Rough figures, taken from calculations and perturbed at random.

The approximate HSE06 hybrid DFT data give the energy difference ΔE for Ge-site substitution in bulk-like Ge, measured from the main interface site for the Ge/Si(111) heterostructure with an interfacial Ge or Si atom replaced by P (1.95×10¹⁴/cm²) as about 0.3 eV.
In this work, the energy relative to the main interface site (Ga site, third atomic layer of GaN) for Ge replacing Al or Ga at the interface of Al0.25Ga0.75N grown on GaN(0001) (2.85×10¹⁴/cm²) at the approximate r2SCAN meta-GGA level is 0.02 eV.
Checked the approximate r2SCAN meta-GGA energy relative to the main interface site (In site, third atomic layer of InP) for B replacing Ga or In at the interface of In0.5Ga0.5As grown on InP(001) (1.43×10¹⁴/cm²) and got 0.00 eV.
Estimated relative energy (Ga site in the 2nd atomic layer of GaAs vs. main interface site) for In replacing Al or Ga at the interface of Al0.5Ga0.5As grown on GaAs(001) (1.56×10¹⁴/cm²) (approximate r2SCAN meta-GGA): 0.01 eV.
Based on approximate r2SCAN meta-GGA, the energy difference ΔE for Si-site substitution in the first Si0.75Ge0.25 atomic layer, measured from the main interface site for Mg in place of Ge or Si at the interface of Si0.75Ge0.25 on Si(001) (1.69×10¹⁴ per cm²) (remark: the alloy is an ordered stand-in) is estimated at 0.06 eV.
